| Formula | Symmetry | Theory | Remark | Highest zone-center phonon [cm-1] |
|---|---|---|---|---|
| Tm3Al11Pb3O24 | P1 | ML-r²SCAN | without LO-TO splitting | 934 |